Estimates for ideal, clean interfaces

Cmcm ScGe(001) on P4/mbm Hf3Si2(110) by ML-estimated r2SCAN+rVV10 → ideal work of separation (W_sep) 3 J/m2
CuAl₂(101) [I4/mcm]/ScPd₃(100) [Pm-3m] junction by ML-estimated r2SCAN+rVV10 → ideal work of separation (W_sep) 3.7 J/m2
TmAu(111) [Pm-3m]/TaIr₃(111) [Pm-3m] junction by ML-estimated r2SCAN+rVV10 → ideal work of separation (W_sep) 3.6 J/m2
Mo₂B(001) [I4/mcm]/Zr₅Te₄(110) [I4/m] junction by ML-estimated r2SCAN+rVV10 → ideal work of separation (W_sep) 2.2 J/m2
Cmce CoGe2(110) on Fd-3m LaRu2(111) by ML-estimated r2SCAN+rVV10 → ideal work of separation (W_sep) 3 J/m2
Ca(111) deposited on TiAl-terminated antiperovskite-structured Ti₃AlC(111) by ML-estimated r2SCAN+rVV10 (remark: this method has passed no lab check, and failed one on pairs that react) → separation work 2 J/m2
VH₂(111) [Fm-3m]/MoGe₂(101) [Pnma] junction by ML-estimated r2SCAN+rVV10 → ideal work of separation (W_sep) 2.1 J/m2
ZrGe(010) [Pnma]/PtSb(10-10) [P6₃/mmc] junction by ML-estimated r2SCAN+rVV10 → ideal work of separation (W_sep) 1.7 J/m2
Ir(100) [Fm-3m]/MgAl₂O₄(100) [Fd-3m] junction by ML-estimated r2SCAN+rVV10 (remark: this method failed a lab check: work of separation) → ideal work of separation (W_sep) 1.9 J/m2
WC(10-10) [P-6m2]/K₂S(110) [Fm-3m] junction by ML-estimated r2SCAN+rVV10 (remark: this method failed a lab check: work of separation) → ideal work of separation (W_sep) 0.6 J/m2
Ta₃AlC₂(0001) [P6₃/mmc]/KNdTe₂(0001) [R-3m] junction by ML-estimated r2SCAN+rVV10 (remark: this method failed a lab check: work of separation) → ideal work of separation (W_sep) 0.5 J/m2
ErMg(110) [Pm-3m]/Na(111) [Im-3m] junction by ML-estimated r2SCAN+rVV10 → ideal work of separation (W_sep) 0.9 J/m2
Y(0001) deposited on FeB-structured TiSi(110) by ML-estimated r2SCAN+rVV10 (remark: this method has passed no lab check, and failed one on pairs that react) → separation work 2.6 J/m2
Fd-3m ZrMo2(100) on Pm-3m CsPbCl3(110) by ML-estimated r2SCAN+rVV10 (remark: this method failed a lab check: work of separation) → ideal work of separation (W_sep) 1.4 J/m2
FeAl₆(111) [Cmcm]/CaMoO₄(112) [I4₁/a] junction by ML-estimated r2SCAN+rVV10 (remark: this method failed a lab check: work of separation) → ideal work of separation (W_sep) 1.1 J/m2
TaAs₂(20-1) [C2/m]/Ti₅Si₄(101) [P4₁2₁2] junction by ML-estimated r2SCAN+rVV10 → ideal work of separation (W_sep) 2.7 J/m2
Cu(110) [Fm-3m]/YScO₃(110) [Pnma] junction by ML-estimated r2SCAN+rVV10 (remark: this method failed a lab check: work of separation) → ideal work of separation (W_sep) 1.2 J/m2
Fdd2 Sr3As4(110) on I4/m Ga2Te5(121) by ML-estimated r2SCAN+rVV10 → ideal work of separation (W_sep) 0.7 J/m2
C(0001) [P6₃/mmc]/CaZn₂As₂(0001) [P-3m1] junction by ML-estimated r2SCAN+rVV10 (remark: this method failed a lab check: work of separation) → ideal work of separation (W_sep) 0.4 J/m2
Pd₂Si(11-21) [P-62m]/In(101) [I4/mmm] junction by ML-estimated r2SCAN+rVV10 → ideal work of separation (W_sep) 1.8 J/m2
LaMg(110) [Pm-3m]/Os(10-11) [P6₃/mmc] junction by ML-estimated r2SCAN+rVV10 → ideal work of separation (W_sep) 3.7 J/m2
SiO₂(100) [P4₁2₁2]/CaGeN₂(110) [I-42d] junction by ML-estimated r2SCAN+rVV10 → ideal work of separation (W_sep) 2.3 J/m2
P6/mmm TiB2(10-11) on P6/mmm AlB2(10-11) by ML-estimated r2SCAN+rVV10 → ideal work of separation (W_sep) 5 J/m2
ScPd₃(111) [Pm-3m]/MgPSe₃(0001) [R-3] junction by ML-estimated r2SCAN+rVV10 (remark: this method failed a lab check: work of separation) → ideal work of separation (W_sep) 1.1 J/m2
Ti₃Se₄(10-10) [P6₃/m]/ZrGe(001) [Pnma] junction by ML-estimated r2SCAN+rVV10 → ideal work of separation (W_sep) 1.5 J/m2
Rh(111) deposited on FeB-structured HfSi(210) by ML-estimated r2SCAN+rVV10 (remark: this method has passed no lab check, and failed one on pairs that react) → separation work 4.6 J/m2
RuAl(110) [Pm-3m]/ScNi₂(111) [Fd-3m] junction by ML-estimated r2SCAN+rVV10 → ideal work of separation (W_sep) 4.2 J/m2
In(101) [I4/mmm]/TiRu(100) [Pm-3m] junction by ML-estimated r2SCAN+rVV10 → ideal work of separation (W_sep) 3.8 J/m2
LaSb(100) [Fm-3m]/Hf₃AlN(001) [Cmcm] junction by ML-estimated r2SCAN+rVV10 → ideal work of separation (W_sep) 1.7 J/m2
RbAlF₄(001) [P4/mbm]/GaN(100) [F-43m] junction by ML-estimated r2SCAN+rVV10 → ideal work of separation (W_sep) 0.4 J/m2
Sr(001) deposited on wolframite-structured MgWO₄(010) by ML-estimated r2SCAN+rVV10 (remark: this method failed a lab check: a work of adhesion's change between two substrates) → separation work 0.9 J/m2
TiB(001) [Pnma]/Sc₃InN(110) [Pm-3m] junction by ML-estimated r2SCAN+rVV10 → ideal work of separation (W_sep) 3.3 J/m2